Surrogate-model predictions

Formula & Symmetry & Case & Functional & Result \\
\hline
o-HfO$_{2}$ & Pca2$_{1}$, No. 29 & (W$_\text{Hf}$ + H$_\text{i}$) complex & estimated DFT-HSE06 & pairing energy (energy released on pairing) for E$_{F}$ at the CBM -0.16 eV \\
α-quartz SiO2 & P3221 & interstitial Cu next to interstitial vanadium (V, which isn't a vacancy) & estimated DFT-HSE06 & pairing energy (energy released on pairing) for (Cu$_\text{i}$-vanadium$_\text{i}$)$^{••••}$ formed from Cu$_\text{i}^{••}$ + vanadium$_\text{i}^{••}$ -2.08 eV \\